Output of a DFT surrogate for possibly hypothetical materials (not simulated directly):

We ran ML-HSE06 + SOC on the junction between Si₁₋ₓGeₓ (x = 0.28125) and Si₁₋ₓGeₓ (x = 0.84375), (110) orientation, at the in-plane lattice constant of Si (remark: this method failed a lab check) and found that its conduction band discontinuity ΔE_c (positive if higher in Si₀.₁₅₆₂₅Ge₀.₈₄₃₇₅) is 0.1 eV. We ran ML-HSE06 + SOC on Al0.6875Ga0.3125As0.1875P0.8125/Al0.3125Ga0.6875P on In0.0625Ga0.9375P(001) (remark: this method failed a lab check) and found that its conduction band discontinuity ΔE_c (positive if higher in Al₀.₃₁₂₅Ga₀.₆₈₇₅P) is 0.2 eV. When In0.9375Al0.0625P/Zn0.1875Cd0.8125Se0.75Te0.25 on In0.625Al0.375As(001) is calculated with ML-HSE06 + SOC (remark: this method failed a lab check), the conduction band discontinuity ΔE_c (positive if higher in Zn₀.₁₈₇₅Cd₀.₈₁₂₅Se₀.₇₅Te₀.₂₅) is -0.2 eV. When the junction between Hg₀.₆₈₇₅Zn₀.₃₁₂₅S₀.₅Te₀.₅ and InₓAl₁₋ₓAs (x = 0.875), (001) orientation, at the in-plane lattice constant of InP is calculated with ML-HSE06 + SOC (remark: this method failed a lab check), the conduction band discontinuity ΔE_c (positive if higher in In₀.₈₇₅Al₀.₁₂₅As) is 0.2 eV.